formula	symmetry	system	method	ionization energy [eV]
KYP2O7	P21/c	(010) slab, from the bulk band edges	ML-DFT-r2SCAN	6.94
Si11As4	F-43m	(331) slab, from the bulk band edges	ML-DFT-r2SCAN	5.08
Ni5ZnO6	C2/m	(11-1) slab, from the bulk band edges	ML-DFT-r2SCAN	5.05
Na2MnGeS4	I-4	(100) surface, from the bulk band edges	ML-DFT-HSE06	7.13
Cu2HgTiTe4	P-42m	(102) slab, from the bulk band edges	ML-DFT-HSE06	5.19
GaSF	P4/nmm	(100) slab, from the bulk band edges	ML-DFT-HSE06	7.65
KBF6	R-3	(10-14) slab, from the bulk band edges	ML-DFT-r2SCAN	10.04
Ba9Y2S12	C2/m	(20-1) surface, from the bulk band edges	ML-r²SCAN+rVV10	4.68
SrY2CuO5	P213	(110) surface, from the bulk band edges	ML-DFT-r2SCAN	4.24
LuAP (LuAlO3)	-	(121) slab, from the bulk band edges	ML-DFT-r2SCAN	7.50
CaThF6	P321	(21-31) surface, from the bulk band edges	ML-DFT-HSE06	10.64
Sr2CaPdRh2F18	Fm-3m	(211) slab, from the bulk band edges	ML-DFT-HSE06	9.31
Y2S3	Pnma	(101) slab, from the bulk band edges	ML-r²SCAN+rVV10	5.82
Ba2LaCu5S6	C2/m	(20-1) slab, from the bulk band edges	ML-DFT-HSE06	4.94
BaMn2Sb2	P-3m1	(10-12) slab, from the bulk band edges	ML-r²SCAN+rVV10	3.82
Pb3NiSb2O9	P63/mmc	(10-10) slab, from the bulk band edges	ML-DFT-r2SCAN	5.77